Estimated by a model fitted to DFT

Compound & Method & Remark & Work of separation (WoS) [J m-2] \\
\hline
ditellurium pentoxide (001) grown on lead metaantimonate (11$\bar{2}$0) & ML-r2SCAN+rVV10 & - & 1.31 \\
zirconium disilicide (001) grown on dititanium nitride (110) & ML-r2SCAN+rVV10 & - & 3.9 \\
niobium(110) grown on ZnO$_{2}$H$_{2}$(001) & ML-r2SCAN+rVV10 & this method failed a lab check: work of separation & 2.19 \\
P63/mcm Zr5Al3C(10-10) on C2/m Ni3Sn4(001) & ML-r2SCAN+rVV10 & - & 2.92 \\
sodium phosphide (0001) grown on BaMg$_{2}$Sb$_{2}$(0001) & ML-r2SCAN+rVV10 & - & 1.27 \\
Ag$_{3}$Sn(001) grown on TiRu(100) & ML-r2SCAN+rVV10 & - & 3.22 \\
V$_{6}$C$_{5}$(0001) grown on tantalum nitride (10$\bar{1}$0) (P$\bar{6}$2m) & ML-r2SCAN+rVV10 & - & 4.7 \\
TbZn(100) grown on ZrRh$_{3}$(100) & ML-r2SCAN+rVV10 & - & 4.53 \\
LaPb$_{3}$(111) grown on lanthanum tristannide (111) & ML-r2SCAN+rVV10 & - & 1.42 \\
Ni$_{2}$In$_{3}$(10$\bar{1}$0) grown on calcium pyrovanadate (001) & ML-r2SCAN+rVV10 & this method failed a lab check: work of separation & 1 \\
ThRh$_{3}$(100) grown on monoclinic bismuth vanadate (010) & ML-r2SCAN+rVV10 & this method failed a lab check: work of separation & 1.76 \\
P63/mmc Pm(0001) on Fm-3m PbF2(111) & ML-r2SCAN+rVV10 & this method failed a lab check: work of separation & 2.08 \\